Zn(10-10)–single-layer ZrNCl interface; ML-r2SCAN+rVV10; unrelaxed work of separation W_sep 0.29 J m⁻²
VTe2–single-layer MoSSe (S side down) interface; ML-r2SCAN+rVV10; unrelaxed work of separation W_sep 0.30 J m⁻²
monolayer SnSe on TiC(100); ML-r2SCAN+rVV10; unrelaxed work of separation W_sep 0.75 J m⁻²
Pb(111)–single-layer PbI2 interface; ML-r2SCAN+rVV10; unrelaxed work of separation W_sep 0.25 J m⁻²
Td-MoTe2–single-layer MoSSe (S side down) interface; ML-r2SCAN+rVV10; unrelaxed work of separation W_sep 0.28 J m⁻²
Ru(0001)–single-layer HfS2 interface; ML-r2SCAN+rVV10; unrelaxed work of separation W_sep 1.62 J m⁻²
monolayer SnS on TaC(100); ML-r2SCAN+rVV10; unrelaxed work of separation W_sep 0.83 J m⁻²
TiN(110)–single-layer MoSSe (Se side down) interface; ML-r2SCAN+rVV10; unrelaxed work of separation W_sep 1.11 J m⁻²
Cu(111)–single-layer WSSe (S side down) interface; ML-r2SCAN+rVV10; unrelaxed work of separation W_sep 0.84 J m⁻²
RuO2(110)–single-layer SnSe2 interface; ML-r2SCAN+rVV10; unrelaxed work of separation W_sep 0.38 J m⁻²
CoSi2(110)–single-layer Bi2Te3 interface; ML-r2SCAN+rVV10; unrelaxed work of separation W_sep 1.11 J m⁻²
TiTe2–single-layer TiS3 interface; ML-r2SCAN+rVV10; unrelaxed work of separation W_sep 0.29 J m⁻²